Surrogate-model predictions

At the ML-estimated r²SCAN+rVV10 level, tetragonal MoB(001) on top of rhombohedral Ni3Se2(10-11) shows a work of separation of 1.79 J/m².

According to ML-estimated r²SCAN+rVV10, hexagonal NbGe2(10-10) on top of W(100) [Pm-3n] has a work of separation of 4.81 J/m².